According to ML-r2SCAN, BaTiZn4 (P6/mmm) has a solar energy absorption of an opaque layer of 47.2 %.
According to ML-r2SCAN, Ti9In2SiSbIrN (Cmmm) has a C13 of 96 GPa.
According to ML-r2SCAN, Zn3SiNi3PtRh4 (Pmma) has a spin polarisation P(EF) of -31 %.
At the ML-r2SCAN level, La5Ga2Sn5 (C2/m) shows a first (lowest) plasmon energy of 12.6 eV.